Estimated by a model fitted to DFT

{"formula": "film of cubic YMg(110) on tetragonal SnO2(110)", "xc": "ML-r2SCAN+rVV10", "remark": "this method failed a lab check: work of separation", "work of separation [J/m²]": 3.47}
{"formula": "film of hexagonal NbN(10-10) on monoclinic BiSe2(100)", "xc": "ML-r2SCAN+rVV10", "remark": "this method failed a lab check: work of separation", "work of separation [J/m²]": 0.53}
{"formula": "film of tetragonal MoO2(100) on FeB-type TiB(101)", "xc": "ML-r2SCAN+rVV10", "work of separation [J/m²]": 3.97}
{"formula": "film of fcc Cu(110) on cubic LaMg(110)", "xc": "ML-r2SCAN+rVV10", "work of separation [J/m²]": 2.74}
{"formula": "Pm-3m TbMg(100) on C2/m NbTe2(20-1)", "xc": "ML-r2SCAN+rVV10", "work of separation [J/m²]": 2.2}
{"formula": "film of tetragonal TiGa3(112) on wurtzite-derived Zn2PN3(100)", "xc": "ML-r2SCAN+rVV10", "remark": "this method failed a lab check: work of separation", "work of separation [J/m²]": 1.78}
{"formula": "film of tetragonal WSi2(110) on orthorhombic Sb2S3(100)", "xc": "ML-r2SCAN+rVV10", "remark": "this method failed a lab check: work of separation", "work of separation [J/m²]": 1.17}
{"formula": "film of hexagonal Ti2GaC(10-10) on orthorhombic NiSi(001)", "xc": "ML-r2SCAN+rVV10", "work of separation [J/m²]": 2.59}
{"formula": "film of cubic Pd13Te3(100) on cubic TiC(100)", "xc": "ML-r2SCAN+rVV10", "work of separation [J/m²]": 2.32}
{"formula": "film of hexagonal Nb2GaC(0001) on cubic TaN(100)", "xc": "ML-r2SCAN+rVV10", "work of separation [J/m²]": 3.62}
{"formula": "film of tetragonal CdGeAs2(101) on tetragonal InGaAs2(100) [zincblende (110)]", "xc": "ML-r2SCAN+rVV10", "work of separation [J/m²]": 0.73}
{"formula": "film of WC-type ZrTe(10-11) on tetragonal Nb5Si3(101)", "xc": "ML-r2SCAN+rVV10", "work of separation [J/m²]": 3.42}
{"formula": "film of hexagonal Zr(10-10) on cubic GaN(110)", "xc": "ML-r2SCAN+rVV10", "remark": "this method failed a lab check: work of separation", "work of separation [J/m²]": 3.19}
{"formula": "Cu(111) on Al-ended Ti2AlC(0001) (211 MAX structure)", "xc": "ML-r2SCAN+rVV10", "remark": "this method has passed no lab check, and failed one on pairs that react", "work of separation [J/m²]": 3.21}
{"formula": "P4/mbm V3B2(110) on Pm-3m Ni3Ge(110)", "xc": "ML-r2SCAN+rVV10", "work of separation [J/m²]": 5.48}
{"formula": "film of trigonal Er2O2Se(0001) on orthorhombic Bi2O2S(110)", "xc": "ML-r2SCAN+rVV10", "work of separation [J/m²]": 0.57}